ML-DFT (r2SCAN) gives the amorphous Al2O3–Lu3W interface, with 4.5 interfacial O atoms per nm² (remark: a learned potential made the glass) a work per unit area to separate the interface without relaxation of 3.51 J/m2.